Output of a DFT surrogate:

Q: What does ML-DFT-r2SCAN give for Sc12Ag3IrPd6W in R32, #155?
A: The elastic stiffness constant C13 is 82 GPa.